Surrogate-model predictions

At the surrogate r²SCAN+rVV10 level, a hexagonal MoP(10-11)/cubic Laves phase PrMg2(110) stack shows a work per unit area to separate the interface into two free surfaces of 3.01 J/m^2.
At the surrogate r²SCAN+rVV10 level, P63/mmc MoTe2(0001) on R-3m B6P(0001) shows a work per unit area to separate the interface into two free surfaces of 0.8 J/m^2.
According to surrogate r²SCAN+rVV10, a face-centered cubic Ag(110)/orthorhombic ZnCl2(010) stack (remark: this method failed a lab check: work of separation) has a work per unit area to separate the interface into two free surfaces of 0.68 J/m^2.
According to surrogate r²SCAN+rVV10, a TiSi2(010) [Fddd]/tetragonal TaRu(111) stack has a work per unit area to separate the interface into two free surfaces of 4.29 J/m^2.
According to surrogate r²SCAN+rVV10, the Ba(110)–δ-MoN-structured MoN(10−11) interface (remark: this method has passed no lab check, and failed one on pairs that react) has a reversible work per unit area to separate the interface into two free surfaces of 1.96 J/m^2.
According to surrogate r²SCAN+rVV10, a monoclinic MoO2(010)/monoclinic Bi2O3(010) stack (remark: this method failed a lab check: work of separation) has a work per unit area to separate the interface into two free surfaces of 0.46 J/m^2.
At the surrogate r²SCAN+rVV10 level, a tetragonal YB4(100)/hexagonal TaSi2(10-11) stack shows a work per unit area to separate the interface into two free surfaces of 2.45 J/m^2.
According to surrogate r²SCAN+rVV10, a hexagonal Re(0001)/D03-ordered Fe3Al(100) stack has a work per unit area to separate the interface into two free surfaces of 4.78 J/m^2.
According to surrogate r²SCAN+rVV10, a L12-ordered CuAu3(100)/orthorhombic Cr3C2(001) stack has a work per unit area to separate the interface into two free surfaces of 3.71 J/m^2.
According to surrogate r²SCAN+rVV10, an AlB2-type ThNi2(0001)/monoclinic BiSe2(10-1) stack (remark: this method failed a lab check: work of separation) has a work per unit area to separate the interface into two free surfaces of 2.64 J/m^2.
According to surrogate r²SCAN+rVV10, a NaCl-type LaBi(100)/cubic antiperovskite Ca3PN(100) stack (remark: this method failed a lab check: work of separation) has a work per unit area to separate the interface into two free surfaces of 1.28 J/m^2.
According to surrogate r²SCAN+rVV10, an α-Ta(110)/CaF2-type NiSi2(110) stack has a work per unit area to separate the interface into two free surfaces of 4.14 J/m^2.
At the surrogate r²SCAN+rVV10 level, a hexagonal MoSe2(0001)/double perovskite Ca3WO6(10-1) stack shows a work per unit area to separate the interface into two free surfaces of 0.39 J/m^2.
At the surrogate r²SCAN+rVV10 level, a cubic LaPb3(111)/tetragonal Pt2Si(101) stack shows a work per unit area to separate the interface into two free surfaces of 2.16 J/m^2.
According to surrogate r²SCAN+rVV10, a hexagonal Ta2GaC(0001)/tetragonal Pt2Si(112) stack has a work per unit area to separate the interface into two free surfaces of 4.63 J/m^2.
At the surrogate r²SCAN+rVV10 level, a cubic LaMg(110)/tetragonal Pb2ZrTiO6(100) [perovskite (110)] stack (remark: this method failed a lab check: work of separation) shows a work per unit area to separate the interface into two free surfaces of 2.99 J/m^2.
According to surrogate r²SCAN+rVV10, P42/mnm MoO2(100) on P42/mnm SnO2(101) (remark: this method failed a lab check: work of separation) has a work per unit area to separate the interface into two free surfaces of 1.48 J/m^2.
At the surrogate r²SCAN+rVV10 level, an orthorhombic PtSi(011)/cubic BAs(111)A stack (remark: this method failed a lab check: work of separation) shows a work per unit area to separate the interface into two free surfaces of 2.29 J/m^2.
According to surrogate r²SCAN+rVV10, a hexagonal Ru(10-10)/zircon-type NbBO4(100) stack (remark: this method failed a lab check: work of separation) has a work per unit area to separate the interface into two free surfaces of 1.54 J/m^2.
According to surrogate r²SCAN+rVV10, a CrSi2-type TaGe2(10-10)/L12 ScRh3(111) stack has a work per unit area to separate the interface into two free surfaces of 3.88 J/m^2.
At the surrogate r²SCAN+rVV10 level, a hexagonal PtSn(10-11)/tetragonal Ti4O5(101) stack shows a work per unit area to separate the interface into two free surfaces of 3.35 J/m^2.
At the surrogate r²SCAN+rVV10 level, a cubic TiN(100)/cubic YPt3(100) stack shows a work per unit area to separate the interface into two free surfaces of 3.06 J/m^2.
According to surrogate r²SCAN+rVV10, an α-Co2Si(100)/orthorhombic BaPd(010) stack has a work per unit area to separate the interface into two free surfaces of 1.92 J/m^2.
At the surrogate r²SCAN+rVV10 level, Pa-3 CuS2(110) on Fm-3m Pd(110) shows a work per unit area to separate the interface into two free surfaces of 2.76 J/m^2.